| Crystal | Space group | Case | Method | Remark | Result |
|---|---|---|---|---|---|
| MgHfPdCu | No. 216 | - | ML-r²SCAN | - | K0 124 GPa |
| amorphous Si59Ti41 (1.772 g/cm3) | - | - | ML-r2SCAN+rVV10 | a learned potential made the glass | per-atom formation energy -0.3 eV per atom |
| interface between Nb3Te4 and AlGaN2 (10-10) | - | - | ML-r2SCAN with HSE06 band edges | this method failed a lab check | n-type Schottky barrier height 1.8 eV |
| largely disordered Pt3Sr on amorphous Al2O3 with 2 O/nm² between them | - | - | ML-r²SCAN | a learned potential made the glass; this method failed a lab check | EWF 4.4 eV |
| Y2Te2S | Fddd | (001) surface | ML-r2SCAN+rVV10 | - | ionization potential 5.3 eV |
| CsScZnGa6Se3S | P21/c | - | ML-HSEsol | - | optical dielectric constant 10 |
| amorphous Te58P37Sb5 | - | - | ML-r2SCAN with HSE06's shift | a learned potential made the glass; this method failed a lab check | estimated optical band gap (Tauc) 0.6 eV |
| cubic RhSi (100) on cubic V3Ge (111) | - | - | ML-r2SCAN+rVV10 | this method failed a lab check | separation work 4.1 J/m² |
| interface between YIr and F-terminated diamond (110) | - | - | ML-r2SCAN with HSE06 band edges | this method failed a lab check | n-type Schottky barrier height 1.0 eV |
| Ir3Ag on amorphous ZrO2 with 4.5 O/nm² between them | - | - | ML-r²SCAN | a learned potential made the glass | work per unit area to separate the interface without relaxation 2.3 J/m² |
| amorphous Ta2O5-Nb2O5-Al2O3 (14 mol% Nb2O5 and 12 mol% Al2O3, balance Ta2O5) | - | - | ML-r2SCAN+rVV10 | a learned potential made the glass | per-atom formation energy -3.0 eV per atom |
| Ba8Hf3Sb4O24 | No. 7 | - | ML-HSE06+D3 | - | E_f -2.8 eV per atom |
| Fddd TiSi2(001) on Pmc21 AlInN2(100) [wurtzite (11-20)] | - | - | ML-r2SCAN+rVV10 | this method failed a lab check | separation work 2.5 J/m² |
| ZnAl2SiAs4 | No. 111 | (100) surface | ML-r2SCAN+rVV10 | - | specific surface energy 1.0 J/m² |
| NaMnMoO5 | No. 8 | - | ML-r2SCAN+U | - | K0 63 GPa |
| BiYO3/Sr0.5Pb0.5ZrO3 interface, (001) orientation, at the in-plane lattice constant of LaInO3 | - | - | an ML model of a dielectric-dependent hybrid + SOC | this method failed a lab check | CBO (second layer − the first layer) 0.6 eV |